ML-DFT-r2SCAN gives Al8As7P in F-43m a mean linear CTE at 300 K of 4 ×10⁻⁶ K⁻¹.

ML-DFT-r2SCAN predicts that Ta on ZnSe(001) has an interface energy E_int of 0.5 J m⁻².

ML-DFT-r2SCAN predicts that Ba2ZnO2Te in P4/mbm has an average electron effective mass of 0.4 m₀.

ML-HSE06+D3 predicts that Co2Si3O9 in No. 148 has a ΔE_f of -2.2 eV/atom.

ML-DFT-r2SCAN gives the (201) surface of YHf3ReN6 in C2/m a surface energy of 1.6 J m⁻².

ML-DFT-r2SCAN gives crystalline Nb3W on amorphous SiO2 (remark: a learned potential made the glass; this method failed a lab check) an EWF of 4.0 eV.

ML-DFT-r2SCAN predicts that Bi7In7SeO24 in No. 1 has a high-frequency relative permittivity of 5.3.

ML-r2SCAN+rVV10 gives WSe4 in No. 1 a B_0 of 27 GPa.

an ML model of the study of a defect (r2SCAN, against HSE06's band edges) predicts that a Ga substitutional on Mg in VMg2N3 in No. 19 (remark: further charges may be stable) has a ΔE_f of the defect at midgap under optimal growth conditions for its formation of 0.0 eV.

ML-r2SCAN+rVV10 gives Y(0001) on Al2SiO5(101) (andalusite structure) (remark: this method failed a lab check) a separation work of 1.7 J m⁻².

ML-DFT-r2SCAN gives In9Al3N4O4 in No. 71 a shear modulus of 35 GPa.

ML-r2SCAN+rVV10 gives the Fdd2 Au2O3(110)/I4/mcm Hf2Si(001) interface (remark: this method failed a lab check) an ideal work of separation (W_sep) of 6.8 J m⁻².